{"compound": "SrV2O6(100)/BeO(11-20) stack", "method": "ML-r2SCAN+rVV10", "remark": "this method failed a lab check", "work of separation [J/m²]": 0.33}
{"compound": "Fm-3m Au(111) on C2/c Y2SiO5(20-1)", "method": "ML-r2SCAN+rVV10", "remark": "this method failed a lab check", "work of separation [J/m²]": 0.80}
{"compound": "P-3m1 Mg3Sb2(10-11) on P63/mmc Li3As(10-11)", "method": "ML-r2SCAN+rVV10", "remark": "this method failed a lab check", "work of separation [J/m²]": 0.96}
{"compound": "Au(110)/ZrTe3(001) stack", "method": "ML-r2SCAN+rVV10", "remark": "this method failed a lab check", "work of separation [J/m²]": 1.00}
{"compound": "YB12(110)/CuGaTe2(110) stack", "method": "ML-r2SCAN+rVV10", "remark": "this method failed a lab check", "work of separation [J/m²]": 1.54}
{"compound": "K(110)/InGaO3(0001) stack", "method": "ML-r2SCAN+rVV10", "remark": "this method failed a lab check", "work of separation [J/m²]": 1.22}
{"compound": "F-43m ZnS(110) on Fd-3m Gd2Ti2O7(100)", "method": "ML-r2SCAN+rVV10", "remark": "this method failed a lab check", "work of separation [J/m²]": 0.97}
{"compound": "P4/nmm WO3(001) on R-3m Sr3V2O8(01-12)", "method": "ML-r2SCAN+rVV10", "remark": "this method failed a lab check", "work of separation [J/m²]": 0.81}
{"compound": "LaSF(001)/ScAlN2(100) [wurtzite (11-20)] stack", "method": "ML-r2SCAN+rVV10", "remark": "this method failed a lab check", "work of separation [J/m²]": 1.19}
{"compound": "Mg4Nb2O9(0001)/CaO(100) stack, lattice match 2", "method": "ML-r2SCAN+rVV10", "remark": "this method failed a lab check", "work of separation [J/m²]": 1.18}
{"compound": "body-centered cubic W(110)/NaI(110) stack", "method": "ML-r2SCAN+rVV10", "remark": "this method failed a lab check", "work of separation [J/m²]": 0.77}
{"compound": "P4/nmm BiOCl(001) on P42/mnm SnO2(101)", "method": "ML-r2SCAN+rVV10", "remark": "this method failed a lab check", "work of separation [J/m²]": 0.41}
{"compound": "Rh2S3(001)/LaLuO3(100) stack, lattice match 2", "method": "ML-r2SCAN+rVV10", "remark": "this method failed a lab check", "work of separation [J/m²]": 1.50}
{"compound": "FeP2(101)/Ba2ZnN2(001) stack", "method": "ML-r2SCAN+rVV10", "remark": "this method failed a lab check", "work of separation [J/m²]": 1.19}
{"compound": "SrSn2As2(0001)/TlBr(100) stack", "method": "ML-r2SCAN+rVV10", "remark": "this method failed a lab check", "work of separation [J/m²]": 0.30}
{"compound": "KErS2(10-14)/NiF2(100) stack", "method": "ML-r2SCAN+rVV10", "remark": "this method failed a lab check", "work of separation [J/m²]": 0.76}
{"compound": "Fd-3m Si(110) on I4/mmm Cs2HgO2(001)", "method": "ML-r2SCAN+rVV10", "remark": "this method failed a lab check", "work of separation [J/m²]": 0.29}
{"compound": "Fd-3m LuRh2(111) on Pnma LaRhO3(100)", "method": "ML-r2SCAN+rVV10", "remark": "this method failed a lab check", "work of separation [J/m²]": 4.03}
{"compound": "Al(110)/LaRh(010) stack", "method": "ML-r2SCAN+rVV10", "remark": "this method failed a lab check", "work of separation [J/m²]": 2.30}
{"compound": "NbRu(101)/CdZnTe2(100) [zincblende (110)] stack", "method": "ML-r2SCAN+rVV10", "remark": "this method failed a lab check", "work of separation [J/m²]": 1.81}
{"compound": "LaNi2(110)/YRh2(100) stack", "method": "ML-r2SCAN+rVV10", "remark": "this method failed a lab check", "work of separation [J/m²]": 3.50}
{"compound": "Fm-3m NaCl(100) on F-43m ZnS(110), fit 4", "method": "ML-r2SCAN+rVV10", "remark": "this method failed a lab check", "work of separation [J/m²]": 0.23}
{"compound": "TmMg(110)/CaSe(100) stack", "method": "ML-r2SCAN+rVV10", "remark": "this method failed a lab check", "work of separation [J/m²]": 0.76}
{"compound": "cubic HfO2(110)/BaAu2P4(001) stack", "method": "ML-r2SCAN+rVV10", "remark": "this method failed a lab check", "work of separation [J/m²]": 1.12}